{"formula": "Tl₂B₂S₅", "sg": "No. 63", "xc": "ML-r²SCAN+rVV10", "remark": "without LO-TO splitting", "highest phonon wavenumber at q = 0 (without LO–TO splitting) [1/cm]": 822}
{"formula": "CaZrN₂", "sg": "No. 33", "xc": "ML-r²SCAN", "remark": "without LO-TO splitting", "highest phonon wavenumber at q = 0 (without LO–TO splitting) [1/cm]": 727}
{"formula": "PtP₂Se₆", "sg": "No. 5", "xc": "ML-r²SCAN+rVV10", "remark": "without LO-TO splitting", "highest phonon wavenumber at q = 0 (without LO–TO splitting) [1/cm]": 496}
{"formula": "Th₂SiTe₂", "sg": "No. 164", "xc": "ML-r²SCAN", "remark": "without LO-TO splitting", "highest phonon wavenumber at q = 0 (without LO–TO splitting) [1/cm]": 249}
{"formula": "La3ZrAs2F7", "sg": "R3m", "xc": "ML-r²SCAN", "remark": "without LO-TO splitting", "highest phonon wavenumber at q = 0 (without LO–TO splitting) [1/cm]": 437}
{"formula": "Zr₅Ge₃O", "sg": "No. 193", "xc": "ML-r²SCAN", "remark": "without LO-TO splitting", "highest phonon wavenumber at q = 0 (without LO–TO splitting) [1/cm]": 432}
{"formula": "Ba₃Tb₄O₉", "sg": "No. 4", "xc": "ML-r²SCAN", "remark": "without LO-TO splitting", "highest phonon wavenumber at q = 0 (without LO–TO splitting) [1/cm]": 659}
{"formula": "MgNB", "sg": "No. 33", "xc": "ML-r²SCANh", "remark": "without LO-TO splitting", "highest phonon wavenumber at q = 0 (without LO–TO splitting) [1/cm]": 1526}
{"formula": "Ba₆CaHf(BO₃)₆", "sg": "No. 148", "xc": "ML-r²SCAN", "remark": "without LO-TO splitting", "highest phonon wavenumber at q = 0 (without LO–TO splitting) [1/cm]": 1316}
{"formula": "NBT", "sg": "No. 146", "xc": "ML-r²SCAN", "remark": "without LO-TO splitting", "highest phonon wavenumber at q = 0 (without LO–TO splitting) [1/cm]": 775}
{"formula": "Sm₃BPtWO₁₁", "sg": "No. 1", "xc": "ML-r²SCAN", "remark": "without LO-TO splitting", "highest phonon wavenumber at q = 0 (without LO–TO splitting) [1/cm]": 1106}
{"formula": "Nd₂Pa₃Ag₃Se₁₃", "sg": "No. 149", "xc": "ML-r²SCAN+rVV10", "remark": "without LO-TO splitting", "highest phonon wavenumber at q = 0 (without LO–TO splitting) [1/cm]": 218}
{"formula": "hafnium pyrovanadate", "sg": "No. 15", "xc": "ML-r²SCAN", "remark": "without LO-TO splitting", "highest phonon wavenumber at q = 0 (without LO–TO splitting) [1/cm]": 1039}
{"formula": "Sc3As5O12", "sg": "I-43m", "xc": "ML-r²SCANh", "remark": "without LO-TO splitting", "highest phonon wavenumber at q = 0 (without LO–TO splitting) [1/cm]": 814}
{"formula": "PtS2", "sg": "R-3m", "xc": "ML-r²SCAN+rVV10", "remark": "without LO-TO splitting", "highest phonon wavenumber at q = 0 (without LO–TO splitting) [1/cm]": 350}
{"formula": "zirconium diiodide", "sg": "No. 166", "xc": "ML-r²SCAN+rVV10", "remark": "without LO-TO splitting", "highest phonon wavenumber at q = 0 (without LO–TO splitting) [1/cm]": 222}